Machine-learning estimates, not calculations

{"formula": "elemental silicon (Si)", "case": "(Pd_Si–N_i) defect complex", "xc": "ML-HSE", "binding energy E_b (neutral pair from neutral constituents, positive means attraction) [eV]": 1.4}
{"formula": "zircon (ZrSiO4)", "case": "(Ca_Zr–Zn_Zr) defect complex", "xc": "ML-estimated HSE", "remark": "shallow levels aren't counted", "transition level (-3/-4) above E_v [eV]": 2.13}
{"formula": "gallium mononitride (GaN)", "case": "(Cd_Ga–W_Ga) defect complex", "xc": "ML-HSE", "binding energy E_b (neutral pair from neutral constituents, positive means attraction) [eV]": 3.09}
{"formula": "3C-carborundum", "sg": "F-43m, cubic", "case": "vacancy-assisted diffusion of substitutional K on C sites, charge state +1", "xc": "ML-HSE", "migration barrier [eV]": 5.2}
{"formula": "monoclinic hafnium dioxide", "case": "(Na_Hf–Li_i) defect complex", "xc": "ML-HSE", "binding energy E_b ((Na_Hf–Li_i)⁰ from Na_Hf⁻¹ + Li_i⁺¹, positive means attraction) [eV]": 0.84}
{"formula": "magnesium monoxide (MgO)", "case": "diffusion of interstitial Fe, charge state +1", "xc": "ML-predicted r²SCAN", "migration barrier [eV]": 0.25}
{"formula": "tungstenite (tungsten(IV) sulfide)", "sg": "P6_3/mmc, hexagonal", "case": "(Ge_W–Nb_W) defect complex", "xc": "surrogate HSE", "binding energy E_b (neutral pair from neutral constituents, positive means attraction) [eV]": -0.09}
{"formula": "hafnium(IV) silicate (HfSiO4)", "sg": "I4_1/amd, tetragonal", "case": "(W_Si–Zr_Si) defect complex", "xc": "estimated HSE", "remark": "shallow levels aren't counted", "triple acceptor level (-2/-3) below E_c [eV]": 0.45}
{"formula": "aluminium nitride (AlN)", "case": "(Sn_Al–H_i) defect complex", "xc": "ML-HSE", "binding energy E_b ((Sn_Al–H_i)⁰ from Sn_Al⁺¹ + H_i⁻¹, positive means attraction) [eV]": 1.08}
{"formula": "β-Si3N4", "sg": "P63/m", "case": "Li on Si's site next to Li on Si's site", "xc": "surrogate HSE", "binding energy E_b ((Li_Si–Li_Si)⁰ from Li_Si⁰ + Li_Si⁰, positive means attraction) [eV]": 1.97}
{"formula": "monoclinic gallia", "case": "(Hf_Ga–N_i) defect complex", "xc": "surrogate HSE", "remark": "shallow levels aren't counted", "donor level (+1/0) below E_c [eV]": 2.13}
{"formula": "gallium monoarsenide (GaAs)", "case": "(F_As–Ni_Ga) defect complex", "xc": "surrogate HSE", "binding energy E_b (neutral pair from neutral constituents, positive means attraction) [eV]": 1.45}
{"formula": "dicopper oxide (Cu2O)", "sg": "Pn-3m, cubic", "case": "(C_O–H_i) defect complex", "xc": "ML-HSE", "binding energy E_b (E_F = E_v + E_g/2, positive means attraction) [eV]": 1.33}
{"formula": "α-quartz germanium oxide", "sg": "P3_121, trigonal", "case": "diffusion of interstitial Ga, charge state -1", "xc": "ML-predicted r²SCAN", "migration barrier [eV]": 0.99}
{"formula": "hafnium zirconate (HfZrO4)", "sg": "Pc, monoclinic", "case": "(Sc_Zr–Ta_Hf) defect complex, an ordered alloy", "xc": "estimated HSE", "binding energy E_b ((Sc_Zr–Ta_Hf)⁻¹ from Sc_Zr⁻¹ + Ta_Hf⁰, positive means attraction) [eV]": 0.08}
{"formula": "sapphire (aluminium oxide)", "case": "(Sc_Al–v_O) defect complex", "xc": "estimated HSE", "remark": "shallow levels aren't counted", "donor level (+1/0) below E_c [eV]": 4.09}